Estimates, from a fitted model

# ML-estimated thermal conductivity k [W/mK]; ML-estimated Debye temperature θ_D [K]
La4SiTe4 (No. 12): 0.9 202
Rb2Fe2H8P4Cl2O13: 1.5 340
Ho1.92Er0.08S3: 1.7 283
Rb3AsO3: 0.9 202
Y2PbS4: 1.4 263
TiRhHf: 12 239
Cd0.94Zn0.06Te: 3.1 163
MnI: 1.7 151